Estimates, from a fitted model

For each compound: ML-estimated χ [eV]; ML-estimated shear modulus [gigapascals]; ML-estimated characteristic Debye temperature [K]; ML-estimated highest phonon frequency [cm⁻¹]
HgH<sub>5</sub>I<sub>3</sub>Br<sub>2</sub>O: 3.88, 4.64, 112, 2346
TeH6CBr3N: 3.67, 4.98, 154, 2958
Ga<sub>3</sub>N<sub>2</sub>: 3.63, 84, 502, 662
CuI<sub>3</sub>: 4.52, 7.3, 125, 180
indium trichloride (InCl<sub>3</sub>): 4.31, 7.8, 166, 309
BeHg<sub>2</sub>CaTe<sub>4</sub>: 3.99, 13.4, 152, 434
ZnHg<sub>2</sub>S<sub>3</sub>: 4.52, 21.3, 201, 340
H<sub>5</sub>CuGe<sub>2</sub>OIN<sub>6</sub> [P2<sub>1</sub>/c]: 4.13, 11.9, 265, 2931
RbNa<sub>7</sub>SnSb<sub>4</sub>: 2.56, 10.1, 191, 220
Ce<sub>3</sub>NaSiS<sub>7</sub>: 3.22, 29.3, 289, 514
Zn<sub>1.64</sub>Sn<sub>0.36</sub>N<sub>2</sub>: 3.93, 74, 473, 717
Na<sub>0.96</sub>Cs<sub>0.04</sub>Br: 0.75, 11.0, 211, 145
RbAl3F10: 1.32, 44.2, 496, 729
Ga<sub>2</sub>Ag<sub>2</sub>Bi<sub>2</sub>S<sub>3</sub>Cl<sub>8</sub>: 4.13, 10.7, 174, 408
K<sub>2</sub>FeCl<sub>5</sub>: 4.54, 8.8, 204, 330
BaTl<sub>2</sub>SnS<sub>4</sub>: 3.43, 13.6, 165, 331
Cu<sub>2</sub>HgSbWSe<sub>6</sub>: 4.28, 16.8, 178, 303
Sn<sub>0.0475</sub>Ge<sub>0.9025</sub>Se: 4.13, 17.2, 213, 236
LuFeH<sub>9</sub>C<sub>3</sub>I<sub>3</sub>: 3.09, 7.6, 183, 2609
tribarium diphosphide (Ba<sub>3</sub>P<sub>2</sub>): 1.91, 16.7, 193, 234
Li3LaSb2: 3.49, 32.8, 302, 331
BaNaReO5: 2.64, 30.2, 292, 915
La<sub>5</sub>Ge<sub>3</sub>N<sub>9</sub>: 1.90, 63, 389, 773
Te<sub>3</sub>Y<sub>2</sub>: 3.97, 22.4, 207, 178
Cs<sub>9</sub>Fe<sub>2</sub>P<sub>5</sub>: 1.18, 6.7, 127, 428
CsNa<sub>2</sub>P: 1.33, 8.8, 194, 202
rubidium monophosphide (RbP) [Pm-3m]: 1.54, 9.1, 187, 420
Ca<sub>5</sub>Si<sub>2</sub>Sb<sub>6</sub>: 3.53, 24.7, 245, 362
AsCuS<sub>2</sub>: 3.78, 29.9, 303, 374
CsB: 1.47, 6.6, 133, 738
NaSn<sub>3</sub>Br<sub>7</sub>: 3.26, 8.0, 136, 181
Ba<sub>3</sub>Te<sub>3</sub>H<sub>2</sub>S: 2.36, 12.7, 157, 1384